Output of a DFT surrogate for real and hypothetical materials (not simulated directly).

Crystal & Symmetry & Case & Functional & Specific surface energy [J/m2] \\
\hline
Cs6K10Na4Be5P10 & R-3m, No. 166 & (01-12) surface & ML-r2SCAN+rVV10 & 0.41 \\
Zn4Ta2O9 & Pbcn, No. 60 & (100) surface & ML-r2SCAN meta-GGA & 0.93 \\
Ba2RhO5 & P42/n, No. 86 & (101) surface & ML-r2SCAN meta-GGA & 0.54 \\
La5AuGe2 & I4/mcm, No. 140 & (001) surface & ML-GGA-PBEsol & 0.85 \\
Na4HfTe4 & P-43m & (210) surface & ML-r2SCAN meta-GGA & 0.27 \\
Nb2RuPt3 & P63/mmc & (21-30) surface & ML-r2SCAN meta-GGA & 2.36 \\
MgIn2GeP4 & I-42m, No. 121 & (211) surface & ML-r2SCAN+rVV10 & 0.98 \\
RbBeInBi2 & P2/m, No. 10 & (100) surface & ML-r2SCAN+rVV10 & 0.35 \\
KCd3 & Fm-3m, No. 225 & (001) surface & ML-r2SCAN+rVV10 & 0.40 \\
HgAuSrBr & Pmma, No. 51 & (011) surface & ML-r2SCAN+rVV10 & 0.49 \\
Y9Sb7O16Te8 & Amm2, No. 38 & (100) surface & ML-r2SCAN meta-GGA & 0.49 \\
Y5Co19As12 & P-62m & (11-20) surface & ML-r2SCAN meta-GGA & 1.56 \\
Ti2Hg2N & P-3m1, No. 164 & (01-12) surface & ML-r2SCAN meta-GGA & 1.19 \\
AgMgNiF6 & C2/c, No. 15 & (001) surface & ML-r2SCAN+U & 0.64 \\
KN3 & I4/mcm & (112) surface & ML-r2SCAN meta-GGA & 0.22 \\
CaCN2 & P63/mmc, No. 194 & (0001) surface & ML-r2SCAN meta-GGA & 0.78 \\
K2TiMo3O12 & C2, No. 5 & (10-1) surface & ML-r2SCAN meta-GGA & 0.33 \\
NbRuB & Cmcm, No. 63 & (101) surface & ML-r2SCAN meta-GGA & 2.64 \\
Cu25Ge9 & P-3 & (10-11) surface & ML-r2SCAN+rVV10 & 1.37 \\
Pt2B & P-3m1, No. 164 & (01-11) surface & ML-vdW-DF-cx & 1.56 \\
FeIrSi2 & P21, No. 4 & (101) surface & ML-r2SCAN meta-GGA & 1.81 \\
LaCo3Ga4 & P4/mmm & (110) surface & ML-r2SCAN meta-GGA & 1.30 \\
ordered Ga0.625Al0.375 & C2/m, No. 12 & (10-1) surface & ML-r2SCAN meta-GGA & 0.56 \\
Pd3SrBi & P21/m, No. 11 & (10-1) surface & ML-r2SCAN+rVV10 & 0.96 \\
ZnPt4S5 & I-4m2, No. 119 & (100) surface & ML-r2SCAN+rVV10 & 1.22 \\
CuTeSe2 & Cm & (110) surface & ML-r2SCAN+rVV10 & 0.28 \\
CaZnSnS4 & Pmc21, No. 26 & (012) surface & ML-r2SCAN+rVV10 & 0.61 \\
ordered Mg0.2Zn0.8O & Cmc21, No. 36 & (730) surface & ML-r2SCAN meta-GGA & 1.23 \\
As2Pd3Ge & R-3m & (10-11) surface & ML-r2SCAN meta-GGA & 0.70 \\
Y3BBi & Pm-3m & (100) surface & ML-r2SCAN+rVV10 & 0.95 \\
ZrTi3Nb & I-43m, No. 217 & (110) surface & ML-r2SCAN meta-GGA & 1.89 \\
AgCd2AlTe4 & I-4 & (100) surface & ML-r2SCAN+rVV10 & 0.58 \\